Estimates for ideal, clean interfaces

{"formula": "LiF(001) with a RuAl(110) overlayer", "xc": "ML-r2SCAN+rVV10", "remark": "this method failed a lab check: a work of adhesion's change between two substrates", "work of separation [J/m²]": 0.35}
{"formula": "Fm-3m VH2(110) on Pnma Sr3GeO(100)", "xc": "ML-r2SCAN+rVV10", "remark": "this method failed a lab check: work of separation", "work of separation [J/m²]": 1.16}
{"formula": "rhombohedral KDyS₂(0001) with a tetragonal ScVO₄(100) overlayer", "xc": "ML-r2SCAN+rVV10", "work of separation [J/m²]": 0.33}
{"formula": "tetragonal PbF₄(001) with a cubic BaO(100) overlayer", "xc": "ML-r2SCAN+rVV10", "work of separation [J/m²]": 1.15}
{"formula": "hexagonal NaO(101̄0) with a cubic Pd₁₆S₇(110) overlayer", "xc": "ML-r2SCAN+rVV10", "remark": "this method failed a lab check: work of separation", "work of separation [J/m²]": 1.4}
{"formula": "Ni(001) on ZnF2(110) (rutile structure)", "xc": "ML-r2SCAN+rVV10", "remark": "this method failed a lab check: a work of adhesion's change between two substrates", "work of separation [J/m²]": 0.96}
{"formula": "cubic Pd₁₃Te₃(100) with an orthorhombic V₃B₄(110) overlayer", "xc": "ML-r2SCAN+rVV10", "work of separation [J/m²]": 3.65}
{"formula": "trigonal Ge₂Sb₂Te₅(0001) with a tetragonal ZrSiSe(001) overlayer", "xc": "ML-r2SCAN+rVV10", "remark": "this method failed a lab check: work of separation", "work of separation [J/m²]": 0.27}